Approximate values: calculated results with some random noise added.

Next is a complex of Sc on the Mg site and H at an interstitial site in MgO, where approximate PBE0 puts the E$_{bind}$ for (Sc$_{Mg}$–H$_{i}$)[0] formed from Sc$_{Mg}$[+1] + H$_{i}$[−1] (positive means attraction) at about 1.20 eV.
If you need the segregation energy at the most favorable site for Se-doped Pt at 750 K, approximate DFT-r2SCAN gives about -1.31 eV.
We consider the β-(Al$_{x}$In$_{1-x}$)$_{2}$O$_{3}$ (x = 0.75)–β-Al$_{1.25}$In$_{0.5}$Ga$_{0.25}$O$_{3}$ heterointerface on β-Ga$_{2}$O$_{3}$(001), for which the approximate dielectric-dependent hybrid with spin–orbit coupling conduction-band edge of β-Al$_{1.25}$In$_{0.5}$Ga$_{0.25}$O$_{3}$ above that of β-Al$_{1.5}$In$_{0.5}$O$_{3}$ is about -0.3 eV.
Method: approximate r2SCAN+rVV10 with HSE06 band edges; property: p-type Schottky barrier height; structure: rhombohedral SrSn$_{2}$As$_{2}$ (0001) deposited on β-YSF (0001) (remark: this method failed a lab check: a barrier's change between two metals on one substrate); value: about 3.0 eV.
Approximate DFT-r2SCAN shift in band alignment of In$_{0.5}$Ga$_{0.5}$As with respect to InP for Sb incorporated on As or P sites at the In$_{0.5}$Ga$_{0.5}$As/InP(001) heterojunction interface (sheet concentration of 0.72×10¹⁴ atoms/cm²): about 0.00 eV.
Next is B incorporated on Al or Ga sites at the AlN/GaN(0001) heterojunction interface (sheet concentration of 0.71×10¹⁴ atoms/cm²), where approximate DFT-r2SCAN puts the bulk-to-interface segregation energy ΔE$_{seg}$ (AlN bulk reference) at about -0.53 eV.
For Zn0.4375Mg0.5625S0.25Se0.75/Ge on Ge(110) (remark: this method failed a lab check: barrier for electrons), the conduction-band edge of Ge above that of Zn$_{0.4375}$Mg$_{0.5625}$S$_{0.25}$Se$_{0.75}$ expected from approximate HSE06 with spin–orbit coupling is about -0.2 eV.
If you need the E$_{bind}$ for (Hf$_{La}$–O$_{i}$)[+2] formed from Hf$_{La}$[+1] + O$_{i}$[+1] (positive means attraction) for a complex of Hf on the La site and a native O interstitial in hexagonal La$_{2}$O$_{3}$ (P$\bar{3}$m1, No. 164), approximate DFT-HSE06 gives about 0.4 eV.
For the (+5/+3) defect level above the top of the valence band for a complex of Cl on the O site and an O-site vacancy in monoclinic ZrO$_{2}$ (remark: Cl_O–v_O(+5) may not be converged), the approximate PBE0 value is 0.3 eV.
At the approximate DFT-HSE06 level, the E$_{bind}$ for neutral pair from neutral constituents (positive means attraction) for a complex of Ga on the Ge site and Si on the Ge site in rutile GeO$_{2}$ is 0.40 eV.
The entry for a complex of F on the O site and Lu on the Hf site in m-HfO$_{2}$ (remark: at or just beyond a band edge in HSE06) records the approximate DFT-r2SCAN (−1/−2) defect level above the top of the valence band as 4.7 eV.
Modelling CdCl2 on PbI2 (remark: this method failed a lab check: barrier for holes) with approximate r2SCAN+rVV10 with HSE06 band edges, one finds that the valence-band edge of PbI$_{2}$ above that of CdCl$_{2}$ is about 2.3 eV.
[approximate r2SCAN with HSE06 band edges] The n-type Schottky barrier height for the BP (110)/ScRh interface (remark: this method failed its lab check) is 0.96 eV.
The entry for Sb_As at the AlAs/GaAs(001) interface (sheet concentration of 0.78×10¹⁴ atoms/cm²) records the approximate DFT-r2SCAN shift in band alignment of AlAs with respect to GaAs as about 0.00 eV.
Entry for the In$_{0.1875}$Al$_{0.8125}$As$_{0.6875}$Sb$_{0.3125}$–InAs$_{1-x}$Sb$_{x}$ (x = 0.3125) heterointerface on GaSb(001) (remark: a layer has next to no gap): approximate HSE06 with spin–orbit coupling conduction-band edge of InAs$_{0.6875}$Sb$_{0.3125}$ above that of In$_{0.1875}$Al$_{0.8125}$As$_{0.6875}$Sb$_{0.3125}$ = -1.05 eV.
[approximate DFT-HSE06] The maximum E$_{saddle}$ among steps that move the dopant for V$_{Zn}$-mediated Sc$_{Zn}$ diffusion in zinc-blende ZnS (q=-1) is about 0.76 eV.
For the E$_{bind}$ for (Na$_{Ca}$–O$_{F}$)[+2] formed from Na$_{Ca}$[0] + O$_{F}$[+2] (positive means attraction) for a complex of Na on the Ca site and O on the F site in CaF$_{2}$ (Fm$\bar{3}$m, No. 225) (remark: the host may rearrange around O_F(+2)), the approximate DFT-r2SCAN value is 1.06 eV.
